Estimates for ideal, clean interfaces

According to ML-r2SCAN+rVV10, the cubic ScS (100)/cubic V<sub>3</sub>Sb (100) interface has a work of interfacial separation of 1.8 J/m^2.
According to ML-r2SCAN+rVV10, the cubic CoAl<sub>2</sub>O<sub>4</sub> (100)/pyrite-type RuSe<sub>2</sub> (100) interface has a work of interfacial separation of 1.7 J/m^2.
According to ML-r2SCAN+rVV10, the bcc W (110)/fcc Rh (111) interface has a work of interfacial separation of 5.9 J/m^2.
According to ML-r2SCAN+rVV10, the cubic TbHg (100)/cubic Nb<sub>3</sub>Ge (111) interface has a work of interfacial separation of 3.1 J/m^2.
According to ML-r2SCAN+rVV10, SrO-terminated SrTiO<sub>3</sub> (001) covered by V (110) (remark: this method failed a lab check: a work of adhesion's change between two substrates) has a work of separation (WoS) of 1.4 J/m^2.
At the ML-r2SCAN+rVV10 level, SrO-terminated SrTiO<sub>3</sub> (001) covered by Ir (001) (remark: this method failed a lab check: a work of adhesion's change between two substrates) shows a work of separation (WoS) of 1.2 J/m^2.
At the ML-r2SCAN+rVV10 level, Pnma GeSe(100) on R-3m LaCuO2(01-12) shows a work of interfacial separation of 0.6 J/m^2.
At the ML-r2SCAN+rVV10 level, F-43m BN(111)B on Fd-3m Si(111) shows a work of interfacial separation of 2.3 J/m^2.
At the ML-r2SCAN+rVV10 level, the hexagonal Ti (0001)/PuBr3-type DyCl<sub>3</sub> (021) interface (remark: this method failed a lab check: work of separation) shows a work of interfacial separation of 1.1 J/m^2.
At the ML-r2SCAN+rVV10 level, the cubic TaIr<sub>3</sub> (100)/fluorite-type PtIn<sub>2</sub> (111) interface shows a work of interfacial separation of 3.1 J/m^2.
At the ML-r2SCAN+rVV10 level, the η′-Cu<sub>6</sub>Sn<sub>5</sub> (100)/tetragonal NbAs (001) interface shows a work of interfacial separation of 3.1 J/m^2.
According to ML-r2SCAN+rVV10, Pm-3n V3Ge(111) on P63/mmc InSe(0001) (remark: this method failed a lab check: work of separation) has a work of interfacial separation of 2.1 J/m^2.